Crystal & Symmetry & Method & Hydrostatic bulk modulus [GPa] \\
\hline
C$_{4}$H$_{16}$Cl$_{2}$CuN$_{4}$O$_{8}$ & P$\bar{1}$ & ML-r2SCAN+rVV10 & 18 \\
NbV$_{3}$Cr$_{4}$O$_{20}$ & I4/mcm & ML-r2SCAN & 105 \\
CaSmBi$_{2}$ & R$\bar{3}$m & ML-r2SCAN & 45 \\
Y$_{2}$MnIr$_{3}$Rb$_{4}$ & P$\bar{4}$m2 & ML-r2SCAN & 30 \\
Sn$_{8}$IrCo$_{2}$ & C2/m & ML-r2SCAN & 78 \\
Ta$_{4}$SnAsP$_{3}$ & P3m1 & ML-r2SCAN & 135 \\
SV4O12 & C2 & ML-r2SCAN+U & 25 \\
Ru$_{3}$Se$_{2}$ & Cmcm & ML-r2SCAN & 77 \\
CsAsSe$_{2}$ & Cc & ML-r2SCAN & 10 \\
Li$_{4}$Y$_{4}$Bi$_{2}$Sb$_{2}$Te & R3m & ML-r2SCAN+rVV10 & 53 \\
YZn$_{2}$Sn$_{3}$ & R3m & ML-r2SCAN & 59 \\
NdMnNi$_{4}$H$_{7}$ & F$\bar{4}$3m & ML-r2SCAN & 133 \\
Ti$_{3}$Pd$_{3}$Fe$_{2}$Pt & P$\bar{6}$2m & ML-r2SCAN & 172 \\
La2Y3Se4 & P4 & ML-r2SCAN & 69 \\
SrLiTaAl$_{2}$Cl$_{14}$ & P1 & ML-r2SCAN+rVV10 & 14 \\
BaPt$_{2}$InAg & P4/nmm & ML-r2SCAN & 84 \\
YTi$_{2}$GaMn & P$\bar{3}$m1 & ML-r2SCAN & 78 \\
Ni2IrS4 & Fd-3m & ML-r2SCAN & 125 \\
Ca$_{4}$NiTaO$_{8}$ & Cmmm & ML-r2SCAN+U & 133 \\
Y$_{2}$ZrO$_{5}$ & Cmcm & ML-r2SCAN & 147 \\
CrAs$_{2}$O$_{7}$ & Pa$\bar{3}$ & ML-r2SCAN+U & 66 \\
PdNbF$_{6}$ & C2/m & ML-r2SCAN+rVV10 & 21 \\
SrPtIn$_{6}$ & P4/mmm & ML-r2SCAN & 58 \\
HoV$_{3}$Ge$_{4}$Ir$_{3}$Pd & I4/mmm & ML-r2SCAN & 171 \\